Machine-learning estimates for possibly hypothetical materials (not calculations).

ML-r2SCAN predicts that SmYN₂ (samarium yttrium nitride) in Pnma, #62 has a shear modulus of 73 GPa.
ML-r2SCAN+rVV10 with HSE06 band edges predicts that the point defect V_Ce in NaCeP₂Se₆ in P2₁/c, #14 (remark: further charges may be stable) has a (+1/0) level relative to the valence band maximum of 0.61 eV.
ML-r2SCAN gives TlPbLu2NiNb3O13 in P1 a bulk modulus of 131 GPa.
ML-r2SCAN with HSE06's shift predicts that non-crystalline Ge₁₈S₉Se₃₂Te₄₁ (remark: a learned potential made the glass; this method failed a lab check) has an estimated E_Tauc of 0.97 eV.
ML-r2SCAN gives Al2AsP in R3m an electronic part of the relative permittivity at the r²SCAN level of 7.83.
ML-r2SCAN+rVV10 gives C14H13NO4 in Pc a shear modulus of 5.9 GPa.
ML-r2SCAN+rVV10 with HSE06 band edges predicts that the CaMgC₂O₆(10-14) (R-3)/Na₂S(111) (Fm-3m) interface has a valence band lineup (CaMgC₂O₆ measured from Na₂S) of -2.61 eV.
ML-r2SCAN with hybrid band edges predicts that the a-Ta₀.₈P₀.₂O₂.₅/4H-SiC insulator-semiconductor interface (remark: a learned potential made the glass; this method failed a lab check) has a conduction-edge offset (Ta₀.₈P₀.₂O₂.₅ relative to 4H-SiC) of 0.71 eV.
ML-r2SCAN+rVV10 predicts that a film of CoAl(110) (Pm-3m) on Pb₂S₃(100) (P2₁/c) (remark: this method failed a lab check) has an ideal work of separation (W_sep) of 1.80 J m-2.
ML-r2SCAN predicts that the calcium pyroniobate(10-1) surface in P-1, #2 (from the bulk band edges) has an ionization potential (IP) of 7.17 eV.
ML-HSE06 + SOC gives the In₀.₀₆₂₅Al₀.₆₈₇₅Ga₀.₂₅As/MgS₀.₆₂₅Te₀.₃₇₅ heterojunction grown on GaP(110) (remark: this method failed a lab check) a conduction band lineup (MgS₀.₆₂₅Te₀.₃₇₅ measured from In₀.₀₆₂₅Al₀.₆₈₇₅Ga₀.₂₅As) of 0.06 eV.
ML-r2SCAN with HSE06 band edges predicts that the point defect Hᵢ in SrPdRhO₆ (strontium palladium rhodium oxide) in P312, #149 (in the growth limit that most favours this defect) (remark: further charges may be stable) has a defect formation enthalpy with the Fermi energy at midgap of 0.15 eV.